Surrogate-model predictions

| formula | symmetry | case | method | remark | result |
|---|---|---|---|---|---|
| zinc-blende CdTe | - | Zr hopping between interstitial positions, q = +3 | ML-estimated r²SCAN | - | migration barrier 1.29 eV |
| rock-salt MgO | - | Cu hopping between interstitial positions, q = 0 | ML-predicted r²SCAN | - | migration barrier 0.44 eV |
| wurtzite AlN | - | Ti-La pair (TiAl–LaAl) | ML-estimated HSE06 | - | E_bind for La(Al)⁺ + Ti(Al)⁺ -> (La(Al)-Ti(Al))²⁺ (> 0 is attractive) -0.15 eV |
| zinc-blende InP | F-43m | Sn-B pair (SnIn–BIn) | ML-estimated HSE06 | - | E_bind for B(In)⁰ + Sn(In)⁺ -> (B(In)-Sn(In))⁺ (> 0 is attractive) -0.03 eV |
| wurtzite GaN | P63mc | interstitial Be next to interstitial Ga | ML-HSE06 | - | E_bind for Be(i)²⁺ + Ga(i)³⁺ -> (Be(i)-Ga(i))⁵⁺ (> 0 is attractive) -2.05 eV |
| 3C-SiC | F-43m | C on Si's site next to Cr on Si's site | ML-estimated HSE06 | - | E_bind for C(Si)⁰ + Cr(Si)⁰ -> (C(Si)-Cr(Si))⁰ (> 0 is attractive) 0.17 eV |
| β-Si3N4 | P63/m | Na-B pair (Na(i)–B(Si)) | estimated HSE06 | shallow levels aren't counted | (+/0) thermodynamic transition level below the conduction band edge 5.52 eV |
| rhombohedral LaAlO3 | R-3c | Ca on La's site next to Sc on La's site | estimated HSE06 | shallow levels aren't counted | (0/-) thermodynamic transition level above the valence band edge 0.41 eV |
| monoclinic ordered Hf0.5Zr0.5O2 | Pc | La-Cd pair (LaHf–CdHf), atomically ordered alloy | estimated HSE06 | shallow levels aren't counted | (+/0) thermodynamic transition level above the valence band edge 0.66 eV |
| monoclinic ZnGaInO4 | P2/m | vacancy-Nb pair (VO–NbIn), atomically ordered alloy | ML-estimated HSE06 | - | E_bind for neutral pair from neutral constituents (> 0 is attractive) -0.2 eV |
| baddeleyite (ZrO2) | - | Hf-C pair (HfZr–CZr) | ML-estimated HSE06 | shallow levels aren't counted | (2-/4-) thermodynamic transition level above the valence band edge 4.77 eV |
| θ-Al2O3 | - | S hopping between interstitial positions, q = +2 | ML-estimated HSE06 | - | migration barrier 0.8 eV |
| cassiterite (SnO2) | - | Sr-Al pair (SrSn–AlSn) | estimated HSE06 | - | E_bind for Al(Sn)⁻ + Sr(Sn)⁻ -> (Al(Sn)-Sr(Sn))²⁻ (> 0 is attractive) 0.4 eV |
| Cu2O | Pn-3m | In migration by the interstitial mechanism, cuprite, charge +1 | ML-predicted r²SCAN | - | migration barrier 0.44 eV |
| diamond cubic Si | - | F-Cl pair (F(i)–Cl(i)) | ML-HSE06 | - | E_bind for Cl(i)⁺ + F(i)⁻ -> (Cl(i)-F(i))⁰ (> 0 is attractive) 1.34 eV |
| cubic Sc2O3 | - | H-W pair (H(i)–W(Sc)) | ML-HSE06 | shallow levels aren't counted | (4+/3+) thermodynamic transition level above the valence band edge 2.12 eV |